Neural-network predictions for real and hypothetical materials

We ran ML-r²SCAN+U and HSE06 on Fe3GeSb3Pd2O18 (R3m) and found that its static dielectric constant is 13.0.
We ran ML-r2SCAN meta-GGA on Tm3InGa2S8 (P-42c) and found that its static dielectric constant is 21.5.
When Na2MoO3(SO3) (P213) is calculated with ML-r2SCAN meta-GGA, the static dielectric constant is 7.4.
When ScB3O6 (C2) is calculated with ML-r²SCANh, the static dielectric constant is 6.08.
When LaGeF7 (P21) is calculated with ML-r2SCAN meta-GGA, the static dielectric constant is 7.1.
When CsAgP2O6 (P21/c) is calculated with ML-r2SCAN meta-GGA, the static dielectric constant is 6.35.
We ran ML-r2SCAN meta-GGA on ScAlSiO5 (C2/c) and found that its static dielectric constant is 12.8.
When FePt3O6 (Cmmm) is calculated with ML-r²SCAN+U and HSE06, the static dielectric constant is 13.1.